Hf₂BeZnF₁₂ (space group I4̄2m, #121)
functional: ML-DFT (r2SCAN)
static permittivity: 6.9